* a-Zr$_{49}$Ta$_{29}$La$_{7}$N$_{15}$ (at.%): ML-r2SCAN (remark: a learned potential made the glass) energy of formation -0.32 eV atom⁻¹